Surrogate-model predictions

Crystal	Functional	Work of separation [J/m²]
V2AlC(0001) (P6_3/mmc) grown on Ir(110) (Fm-3m)	surrogate r2SCAN+rVV10	6.2
I4/mmm Ba4Sb2O(101) on Fm-3m Ar(111)	surrogate r2SCAN+rVV10	0.1